Machine-learning estimates, not calculations

We ran ML-r²SCAN+rVV10 on monoclinic ZrTe3 (10-1) on cubic MgPd (111) and found that its work of separation per unit area is 1.77 J m-2. When tetragonal Zr3Ge (100) on tetragonal YSi2 (001) is calculated with ML-r²SCAN+rVV10, the work of separation per unit area is 3.28 J m-2. We ran ML-r²SCAN+rVV10 on Au(001) on V-ended SrVO3(001) (cubic perovskite structure) (remark: this method has passed no lab check, and failed one on pairs that react) and found that its interface separation energy is 1.03 J m-2. When Fm-3m YH2(111) on Pnnm OsSb2(110) is calculated with ML-r²SCAN+rVV10 (remark: this method failed a lab check: work of separation), the work of separation per unit area is 1.45 J m-2. When bcc Mo (110) on fcc Cu (100) is calculated with ML-r²SCAN+rVV10, the work of separation per unit area is 4.29 J m-2. We ran ML-r²SCAN+rVV10 on La (111) on a S-terminated 211 MAX-structured Ti2SC (0001) substrate (remark: this method has passed no lab check, and failed one on pairs that react) and found that its interface separation energy is 2.85 J m-2. When kagome CoSn (0001) on β′-NbRu (101) is calculated with ML-r²SCAN+rVV10, the work of separation per unit area is 4.72 J m-2. We ran ML-r²SCAN+rVV10 on tetragonal TaP (101) on tetragonal Y2BiO2 (103) and found that its work of separation per unit area is 1.53 J m-2. We ran ML-r²SCAN+rVV10 on rutile RuO2 (110) on cubic HfRu (100) and found that its work of separation per unit area is 6.66 J m-2. We ran ML-r²SCAN+rVV10 on Pnma FeB(110) on R-3m PdCoO2(0001) and found that its work of separation per unit area is 4.44 J m-2. When rhombohedral MoS2 (0001) on tetragonal AlGaAs2 (112) [zincblende (110)] is calculated with ML-r²SCAN+rVV10, the work of separation per unit area is 0.25 J m-2. When PbFCl-type CaHBr (001) on orthorhombic perovskite NaMgF3 (101) is calculated with ML-r²SCAN+rVV10, the work of separation per unit area is 0.29 J m-2. When hexagonal Dy (10-10) on orthorhombic PtGe2 (010) is calculated with ML-r²SCAN+rVV10, the work of separation per unit area is 3.23 J m-2. We ran ML-r²SCAN+rVV10 on Fm-3m HoAs(100) on I41/amd Sn(110) and found that its work of separation per unit area is 0.87 J m-2. When monoclinic CoGe (110) on tetragonal FePt (001) is calculated with ML-r²SCAN+rVV10, the work of separation per unit area is 3.9 J m-2. We ran ML-r²SCAN+rVV10 on cubic FeCo (110) on orthorhombic BaTiO3 (010) (remark: this method failed a lab check: work of separation) and found that its work of separation per unit area is 1.48 J m-2.